Estimated by a model fitted to DFT

At the ML-estimated HSE06 level, one F atom in an interstitial position and the B_C substitutional defect on neighbouring sites in cubic diamond (C) (remark: shallow levels aren't counted) shows a -1/-2 level relative to the VBM of 1.68 eV.

At the ML-estimated HSE06 level, a single Ge atom replacing Si and Se substituting for O side by side in quartz (SiO2) in P3221 (remark: shallow levels aren't counted) shows a thermodynamic charge transition level (0/-1) from the valence band of 6.79 eV.

At the estimated HSE06 level, the nearest-neighbour configuration of the Cd-on-Hf substitution and a single N atom replacing O in monoclinic HfO2 (remark: shallow levels aren't counted) shows a +2/+1 thermodynamic level (from VBM) of 1.85 eV.

At the ML-HSE06 level, an extra, interstitial C atom beside C substituting for La in hexagonal La2O3 (remark: shallow levels aren't counted) shows a +1/-1 ionization level above the VBM of 3.41 eV.